# Learned estimates of DFT results for real and hypothetical materials

Compound & Symmetry & Case & Functional & Ionization potential (IP) [eV] \\
\hline
cubic Sn3N4 (110) surface & No. 220 & from the bulk band edges & ML-r²SCAN & 5.91 \\
ZnCd7Te2S6 & P21/m & (10-1) surface, from the bulk band edges & ML-r2SCAN+rVV10 & 5.74 \\
orthorhombic SrAgSbO4 (221) surface & No. 63 & from the bulk band edges & ML-r²SCAN & 5.37 \\
orthorhombic HgVF6 (110) surface & No. 67 & from the bulk band edges & ML-r²SCAN & 7.47 \\
rhombohedral Ba2LaSbO6 (11-20) surface & No. 148 & from the bulk band edges & ML-r²SCAN & 5.92 \\
monoclinic Ba3BiAlO6 (010) surface & No. 14 & from the bulk band edges & ML-HSE06 & 3.54 \\
Ga3CuTeSeS2 & Amm2 & (011) surface, from the bulk band edges & ML-HSE06 & 5.71 \\
orthorhombic GePbO3 (110) surface & No. 63 & from the bulk band edges & ML-r2SCAN+U & 5.87 \\
FeSi2BP2C2 & P21/c & (011) surface, from the bulk band edges & ML-HSE06 & 5.67 \\
GeCl2 & C2/c & (10-2) surface, from the bulk band edges & ML-HSE06 & 6.77 \\
monoclinic Cu2HfSe3 (100) surface & No. 11 & from the bulk band edges & ML-r2SCAN+rVV10 & 5.10 \\
Li2Ti6O13 & C2/m & (20-1) surface, from the bulk band edges & ML-r²SCAN & 7.37 \\
monoclinic InTaO4 (111) surface & No. 13 & from the bulk band edges & ML-HSE06 & 8.46 \\
monoclinic Ca2Zn2P3 (100) surface & No. 12 & from the bulk band edges & ML-HSE06 & 2.76 \\
HfSeS & P-3m1 & (10-12) surface, from the bulk band edges & ML-r²SCAN & 5.91 \\
orthorhombic Mg2PtO4 (110) surface & No. 65 & from the bulk band edges & ML-r²SCAN & 3.93 \\
triclinic Sr2TaAl4N3O6 (010) surface & No. 1 & from the bulk band edges & ML-r²SCAN & 5.34 \\
monoclinic ordered Al2Ag3BSe4.5S1.5 (010) surface & No. 5 & from the bulk band edges & ML-r2SCAN+rVV10 & 5.85 \\
CaSiO3 perovskite (211) surface & No. 140 & from the bulk band edges & ML-HSE06 & 7.38 \\
triclinic Y5W6O26 (100) surface & No. 2 & from the bulk band edges & ML-HSE06 & 7.39 \\
monoclinic MgO2 (10-1) surface & No. 15 & from the bulk band edges & ML-HSE06 & 7.09 \\
trigonal Ba2Sc2O4(CO3) & No. 164 & (10-10) surface plane, from the bulk band edges & ML-HSE06 & 5.75 \\
monoclinic Mg3Hf2TiN6 (110) surface & No. 12 & from the bulk band edges & ML-HSE06 & 4.58 \\
YAg2O4 & C2/c & (11-2) surface, from the bulk band edges & ML-HSE06 & 6.47 \\
hexagonal AlTa3O6 (0001) surface & No. 182 & from the bulk band edges & ML-r²SCAN & 4.24 \\
monoclinic Ba2PbRhO6 (001) surface & No. 4 & from the bulk band edges & ML-r²SCAN & 3.97 \\
monoclinic In2O3 (20-1) surface & No. 12 & from the bulk band edges & ML-HSE06 & 8.08 \\
tetragonal Sc2Ge2IF13 (113) surface & No. 123 & from the bulk band edges & ML-r²SCAN & 8.06 \\
BaAs2Te2 & Pnma & (100) surface, from the bulk band edges & ML-HSE06 & 4.49 \\
monoclinic ordered Ge0.2Si0.8C (010) surface & No. 8 & from the bulk band edges & ML-HSE06 & 6.29 \\
orthorhombic BaCu2O3 (010) surface & No. 65 & from the bulk band edges & ML-r²SCAN & 3.25 \\
Y5Bi3O12 & Im-3m & (110) surface, from the bulk band edges & ML-r²SCAN & 4.67 \\